{"compound": "Sc5Ta7Ga7AsC10", "space_group": "Cmce", "method": "ML-DFT-r2SCAN", "shear modulus μ [GPa]": 102}
{"compound": "Re2N3", "space_group": "P63/mmc", "method": "ML-DFT-PBEsol", "shear modulus μ [GPa]": 160}